Crystal & Theory & Remark & Elastic modulus [GPa] \\
\hline
amorphous Sn62Si26Ga12 oxide & ML-r²SCAN+rVV10 & a learned potential made the glass & 101 \\
a-In-Si-La-O (cation ratio In:Si:La = 40:40:20) & ML-r²SCAN+rVV10 & a learned potential made the glass & 84 \\
amorphous Si89B9C2 at 2.479 g/cm³ & ML-r²SCAN+rVV10 & a learned potential made the glass & 130 \\
amorphous Co59Nb20Ni11Si10 & ML-r2SCAN meta-GGA & a learned potential made the glass; the modulus is about 15% above a fully relaxed glass's & 164 \\
a-Si$_{0.6}$La$_{0.14}$Ge$_{0.13}$Ba$_{0.13}$O$_{1.8}$ & ML-r²SCAN+rVV10 & a learned potential made the glass & 62 \\
a-Zr$_{0.32}$Ge$_{0.28}$Sn$_{0.22}$In$_{0.18}$O$_{1.91}$ & ML-r²SCAN+rVV10 & a learned potential made the glass & 109 \\
a-Zn$_{0.64}$Al$_{0.21}$Ga$_{0.15}$O$_{1.18}$ & ML-r²SCAN+rVV10 & a learned potential made the glass & 98 \\
a-B$_{0.54}$Si$_{0.26}$Y$_{0.12}$Ca$_{0.08}$O$_{1.59}$ & ML-r²SCAN+rVV10 & a learned potential made the glass & 57 \\